Neural-network predictions for possibly hypothetical materials.

When Ta₄Ge₅Si₂ (P2/m) is calculated with ML-r2SCAN, the resistivity times mean free path is 26.9 ×10⁻¹⁶ Ω m².
We ran ML-r2SCAN on Hf₂Ir₃Au₄ (C2/m) and found that its interband ε2 (1.5 eV) is 25.8.
When LaSm₅Mg₆Tl₃Cu₆ (Immm) is calculated with ML-r2SCAN, the reflectance (650 nm) is 60.2 %.
We ran ML-HSE06 on C₄H₁₁NO₃S (P2₁/c) and found that its electronic polarisability is 12.6 Å³ per formula unit.